Q: What does ML-r²SCAN give for Ga3Sc on amorphous ZrO2 (remark: a learned potential made the glass; this method failed a lab check)?
A: The effective work function of the metal on the dielectric is 3.8 eV.

Task: estimate the ML-r²SCAN result for Ir₃Mg deposited on a-SiO₂ (remark: a learned potential made the glass; this method failed a lab check).
Answer: effective work function of the metal on the dielectric 3.7 eV

Task: estimate the ML-r²SCAN result for Mo3Ta on amorphous HfSiO4 (remark: a learned potential made the glass; this method failed a lab check).
Answer: effective work function of the metal on the dielectric 4.1 eV

Q: What does ML-r²SCAN give for Zr₃Sr deposited on a-HfO₂ (remark: a learned potential made the glass; this method failed a lab check)?
A: The effective work function of the metal on the dielectric is 3.2 eV.

Task: estimate the ML-r²SCAN result for Pt3Co on amorphous HfO2 (remark: a learned potential made the glass; this method failed a lab check).
Answer: effective work function of the metal on the dielectric 5.0 eV

Q: What does ML-r²SCAN give for crystalline TiC deposited on a-HfSiO₄, with 4.5 interfacial O atoms per nm² (remark: a learned potential made the glass; this method failed a lab check)?
A: The effective work function of the metal on the dielectric is 3.9 eV.

Task: estimate the ML-r²SCAN result for PdNi deposited on a-SiO₂ (remark: a learned potential made the glass; this method failed a lab check).
Answer: effective work function of the metal on the dielectric 4.6 eV

Q: What does ML-r²SCAN give for Pt3Re on amorphous HfO2 (remark: a learned potential made the glass; this method failed a lab check)?
A: The effective work function of the metal on the dielectric is 4.8 eV.